ML estimates (not first-principles results)

At the ML-r²SCAN level, a-Ta0.66Zr0.34O2.33 (remark: a learned potential made the glass) shows a static dielectric constant of 20.2. At the ML-r²SCAN level, amorphous Zn54Ge24Si13Zr9 oxide (remark: a learned potential made the glass) shows a static dielectric constant of 11.2. At the ML-r²SCAN level, amorphous Al62Hf18La17Ba3 oxide (remark: a learned potential made the glass) shows a static dielectric constant of 13.3. At the ML-r²SCAN level, amorphous Ti72Al15Mg13 oxide (remark: a learned potential made the glass) shows a static dielectric constant of 23.8. At the ML-r²SCAN level, a-Ge0.14Te0.3S0.56 (remark: a learned potential made the glass) shows a static dielectric constant of 12.1. At the ML-r²SCAN level, a-Al0.49Sr0.27Ge0.24O1.485 (remark: a learned potential made the glass) shows a static dielectric constant of 9.3. According to ML-r²SCAN, a-Sn0.11Ge0.28Se0.61 (remark: a learned potential made the glass) has a static dielectric constant of 15.4. At the ML-r²SCAN level, amorphous Zr67Hf33 oxynitride with 43% N (remark: a learned potential made the glass) shows a static dielectric constant of 27.7. At the ML-r²SCAN level, a-Zn0.88In0.12Ox (remark: a learned potential made the glass) shows a static dielectric constant of 12.7. According to ML-r²SCAN, amorphous Ge36S28Te36 (remark: a learned potential made the glass) has a static dielectric constant of 16.5. At the ML-r²SCAN level, a-Zr0.59Al0.28Hf0.13O1.86 (remark: a learned potential made the glass) shows a static dielectric constant of 19.3. At the ML-r²SCAN level, a-Ge0.03Sb0.51Se0.1S0.36 (remark: a learned potential made the glass) shows a static dielectric constant of 25.8.